Approximate values: calculated results with some random noise added.

Method: approximate r²SCAN; property: migration barrier (along [0 0 1]); structure: Asᵢ migration in Hf1 O4 Si1 (No. 141, zircon-type, singly negative); value: about 0.44 eV.
[approximate r2SCAN+rVV10 with HSE06 band edges] The hole barrier from the lower sheet into the upper for HfSeS on Mo0.5W0.5Se2 (remark: this method failed a lab check: barrier for holes) is 0.13 eV.
The predicted binding energy (positive if they attract) (between neutral defects) for a gallium dopant on an aluminum site neighboring a lithium dopant on an aluminum site in wurtzite AlN (No. 186), using approximate HSE, is -0.3 eV.
Density functional theory with approximate HSE puts the migration barrier (in all three dimensions) for Fᵢ migration in B1 N1 (No. 216, zinc-blende, singly positive) (remark: r2SCAN's barrier changed by +0.38 eV from the smaller supercell to the larger, so it may not be converged in the cell's size) at 2.03 eV.
Q: What is the approximate r²SCAN vacancy formation energy for vacancy-mediated palladium diffusion on the ruthenium sublattice in Ru (No. 194, hcp)? A: about 2.83 eV.
Our approximate r²SCAN estimate of the binding energy (positive if they attract) (S_N(+1) + Y_Al(0) → S_N–Y_Al(+1)) for a sulfur dopant on a nitrogen site neighboring an yttrium dopant on an aluminum site in 2H-AlN is about -0.3 eV.
Checked the approximate r²SCAN unrelaxed work of separation for crystalline MoTiC2 on amorphous HfSiO4 (remark: a learned potential made the glass) and got 0.88 J/m².
We consider an interfacial N_Ge or N_Si defect in the Si₀.₅Ge₀.₅/Si(001) heterostructure (1.69×10¹⁴ per cm²) (remark: another sort of site lies lower; the alloy is an ordered stand-in), for which the approximate r²SCAN segregation energy (from the interior of Si0.5Ge0.5) is -0.4 eV.
The approximate r²SCAN value of the migration barrier (along [0 0 1]) for Arᵢ migration in O2 Ti1 (No. 136, rutile, net charge 0) (remark: In r2SCAN a form with the displaced host atom further from the guest, or the host further rearranged, lies up to 0.3 eV below the lowest compact form) is about 0.51 eV.
For reference, the approximate HSE transition level above valence band (+1/0) for a vacancy of Al next to interstitial H in rhombohedral LaAlO3 (R-3c) (remark: the host may rearrange around v_Al–H_i(+1); the host may rearrange around v_Al–H_i(0)) is about 0.55 eV.
In this work, the segregation energy from the bulk for sample 11 of the contact of amorphous Ti₀.₅₀Si₀.₅₀ on silicon with Si replaced by Ga at plane 3, site 2 (4 Si neighbours) at the approximate r2SCAN (Ansatz, unrelaxed) level is about -0.73 eV.
With exchange and correlation described by approximate HSE06 + SOC, the hole barrier from the first layer into the second for the InAs₁₋ₓPₓ (x = 0.8125)/InₓGa₁₋ₓAs (x = 0.375) heterojunction, coherently strained to (001)-oriented InP is about -0.75 eV.
If you need the top of the highest hop in which the guest moves for vacancy-mediated carbon diffusion on the oxygen sublattice in Be1 O1 (No. 186, wurtzite, net charge 0), approximate HSE gives 1.0 eV.
What does approximate r²SCAN give for the energy relative to the main interface site (in place of Ga, in the eighth atomic layer of GaAs) of Al substituting for Ga or In at the In₀.₅Ga₀.₅P/GaAs(001) interface (1.56×10¹⁴ per cm²)? about 0.1 eV.
If you need the segregation energy from the bulk for In for Si in plane 1 (site 1, with 1 Ti and 4 Si as neighbours) at a contact of amorphous Ti0.50Si0.50 on Si, sample 23, approximate HSE06 + SOC gives -1.3 eV.
With the approximate r2SCAN+rVV10 with HSE06 band edges functional, the electron barrier from the lower sheet into the upper for a bilayer with SnS on top of Bi₂Te₂S works out to 2.74 eV.
The metastable transition level above valence band (+2/+1) obtained with approximate r²SCAN for a nitrogen dopant on an oxygen site neighboring an yttrium dopant on a titanium site in anatase (TiO₂) is about 0.9 eV.
